compound  space group  theory  result
MnPt3Ba5  Pnma  ML-r²SCAN  optical absorption per unit volume of a small spherical particle in water between 700 and 1350 nm 8.15 μm²/μm³
orthorhombic AuSi  Cmcm  ML-r²SCAN  lightness (L*) 74.6
rhombohedral Se9Sn6Y2  R-3m  ML-r2SCAN+rVV10  net magnetic moment μ 0.000 Bohr magnetons per atom
orthorhombic LaNdO6Sb2  Ibca  ML-HSE  below-bandgap Fresnel reflectance 0.121